Cs8SiAs4 is characterized by a room-temperature ML-estimated ionization energy of 2.0 electron-volts.